All values below are estimates from a machine-learned model of what the named method would give, not calculations or measurements. Some random noise has been added.

Note that the ML-predicted hybrid DFT (HSE06) interstitial detachment energy (cost of moving the added interstitial far from the cluster, all species neutral) for interstitial Ru attached to a vacant site bordered by two As in substitutional positions in diamond-cubic Ge (Fd-3m, No. 227) is about 3.5 eV.
For a system consisting of a defect pair in WSe2 monolayer with the Sb_Se substitutional defect next to Al on the W sublattice, the ML-predicted hybrid DFT (HSE06) defect binding energy (pair and separate parts all uncharged, positive means bound) is about 0.89 eV.
The work of separation obtained with ML-predicted r2SCAN+rVV10 for the La(111)/VB(101) interface after the addition of an amount of B equivalent to 1.62 ML (remark: this method has passed no lab check, and failed one on pairs that react) is 3.6 J/m2.
As for Co on Ga's site next to interstitial Li in zinc-blende GaAs (F-43m), the binding energy of the complex (energy cost of separating the pair) for neutral defects with ML-predicted hybrid DFT (HSE06) comes out at 0.72 eV.
For the Ag–Ti complex ($\mathrm{Ag_{Ge}}$–$\mathrm{Ti_{i}}$) in rutile germanium dioxide, the association energy (isolated defects minus complex) for neutral defects expected from ML-predicted hybrid DFT (HSE06) is about 5.45 eV.
Result for a defect pair of hydrogen in an interstitial position and tungsten in an interstitial position (H_i–W_i) in Ge, ML-predicted hybrid DFT (HSE06) level, association energy (energy released on pairing) for neutral defects: 1.59 eV.
We report the ML-predicted DFT (r2SCAN) interface segregation energy for In at a site normally held by Si where Pt meets Si(110) (remark: an idealized interface) as -2.1 eV.
Entry for the CuAu(101)/SnO2(101) stack with C at 6.6 atoms per nm² between the layers (remark: not checked against measurements): ML-predicted DFT (r2SCAN) impurity-modified work of separation = 0.0 J/m2.
As for Al(001) on ReB2(10-10) with S at an areal density of 12.3 nm^-2 where the two meet (remark: this method has passed no lab check, and failed one on pairs that react), the work of separation (relaxed separated slabs minus the joined interface, per unit area, with the impurity on its preferred side) with ML-predicted r2SCAN+rVV10 comes out at 1.7 J/m2.
For the incremental interstitial binding energy of germanium containing the Cl_i defect attached to a vacancy decorated with three Te on adjacent substitutional sites (remark: all defects neutral), ML-predicted hybrid DFT (HSE06) yields about 2.6 eV.
[ML-predicted r2SCAN+rVV10] The relaxed interfacial work of separation for the Cu(111)/Ta2C(01-12) interface after the addition of Zr impurities at 1.0e15 cm⁻² (remark: this method has passed no lab check, and failed one on pairs that react) is 3.7 J/m2.
Question: For Pb(111) bonded to RuB2(110) with B at 10.0 atoms per nm² in between (remark: this method has passed no lab check, and failed one on pairs that react), what is the separation energy per unit area (after relaxation, impurity kept on the side that minimizes the energy) in ML-predicted r2SCAN+rVV10? Answer: about 1.1 J/m2.
The ML-predicted DFT (r2SCAN) number for the work of separation (relaxed, with the impurity staying on whichever surface gives the lower energy) of the CoAl(110)/B-terminated ScB2(0001) junction incorporating an amount of S equivalent to 2/3 ML (remark: not checked against measurements) is about 0.91 J/m2.
Using ML-predicted hybrid DFT (HSE06), we find that the binding energy (positive if they attract) (between neutral defects) for iron on the silicon site adjacent to the lithium interstitial in zincblende Si0.5Ge0.5 (modeled as an ordered alloy) is 1.5 eV.
The ML-predicted DFT (r2SCAN) value of the dopant segregation energy (best interface site relative to the semiconductor interior, negative if the interface is preferred) for a single Cl interstitial at the interface of Mo (bcc) on Si(110) (remark: an idealized interface) is -1.32 eV.
Result for Ge on Si's site next to Hf on Si's site in diamond cubic Si (Fd-3m), ML-predicted hybrid DFT (HSE06) level, complex binding energy (positive = bound) for neutral defects: about 0.4 eV.
The entry for a monovacancy with four S substituted in its first shell in Si-I records the ML-predicted hybrid DFT (HSE06) total binding energy (energy released on assembling the neutral cluster from isolated neutral defects) as 10.8 eV.
The ML-predicted DFT (r2SCAN) segregation energy (negative when the best interface site is more stable than a site inside the semiconductor) for Zn occupying one Si site at the interface of ErSb on Si(110) (remark: an idealized interface) is -1.5 eV.
